Surrogate-model predictions

ML-estimated r²SCAN+rVV10 predicts that R-3m RbTmS2(10-14) on I4/mcm RbN3(112) has a W_sep of 0.42 J/m2.
ML-estimated r²SCAN+rVV10 gives monoclinic Pd7Se2(001) on cubic Co2MnGa(110) a W_sep of 3.05 J/m2.
ML-estimated r²SCAN+rVV10 predicts that rhombohedral PdCoO2(0001) on cubic GeTe(110) (remark: this method failed a lab check: work of separation) has a W_sep of 2.97 J/m2.
ML-estimated r²SCAN+rVV10 predicts that Fm-3m VH2(110) on P63mc BeO(11-20) (remark: this method failed a lab check: work of separation) has a W_sep of 0.6 J/m2.
ML-estimated r²SCAN+rVV10 predicts that orthorhombic SrSn(010) on orthorhombic ScAlO3(110) (remark: this method failed a lab check: work of separation) has a W_sep of 1.41 J/m2.
ML-estimated r²SCAN+rVV10 gives fcc Ni(110) on CdSb-type ZnAs(100) (remark: this method failed a lab check: work of separation) a W_sep of 2.9 J/m2.
ML-estimated r²SCAN+rVV10 gives bcc Cr(100) on cubic ScPd3(111) a W_sep of 2.97 J/m2.
ML-estimated r²SCAN+rVV10 gives orthorhombic YFeO3(110) on rhombohedral NdAlO3(0001) a W_sep of 3.15 J/m2.
ML-estimated r²SCAN+rVV10 predicts that rhombohedral RbNdSe2(10-14) on cubic CsBr(110) has a W_sep of 0.36 J/m2.
ML-estimated r²SCAN+rVV10 predicts that rhombohedral FeBO3(10-11) on orthorhombic SnS(100) has a W_sep of 0.53 J/m2.
ML-estimated r²SCAN+rVV10 gives tetragonal BaO2(001) on rock-salt MgO(100) a W_sep of 0.48 J/m2.
ML-estimated r²SCAN+rVV10 gives orthorhombic HfSi2(010) on cubic YIr2(100) a W_sep of 4.83 J/m2.
ML-estimated r²SCAN+rVV10 gives tetragonal MnGa(001) on rhombohedral LiCoO2(10-14) (remark: this method failed a lab check: work of separation) a W_sep of 3.31 J/m2.
ML-estimated r²SCAN+rVV10 predicts that P-6m2 LiPd(0001) on P-6m2 WN(10-10) has a W_sep of 2.71 J/m2.
ML-estimated r²SCAN+rVV10 predicts that P4bm Ba2TiSi2O8(100) on R-3m CdCl2(0001) has a W_sep of 0.36 J/m2.
ML-estimated r²SCAN+rVV10 gives tetragonal Zr2Ni(101) on orthorhombic SrCaGe(001) (remark: this method failed a lab check: work of separation) a W_sep of 1.52 J/m2.